Crystal	Functional	Remark	Effective workfunction Φ_eff [eV]
AlRu in contact with Al2O3, interfacial oxygen 7 nm⁻²	ML-r²SCAN	a learned potential made the glass; this method failed a lab check	4.56
Pb3Mo in contact with ZrO2	ML-r²SCAN	a learned potential made the glass; this method failed a lab check	4.14
Ta3Lu in contact with HfO2	ML-r²SCAN	a learned potential made the glass; this method failed a lab check	3.42
Lu3Pb in contact with ZrO2	ML-r²SCAN	a learned potential made the glass; this method failed a lab check	3.55